Estimated by a model fitted to DFT

zirconium(0001)/dinickel boride (112) stack; surrogate r2SCAN+rVV10 (remark: this method has passed no lab check, and failed one on pairs that react); interface separation energy 4.84 J/m²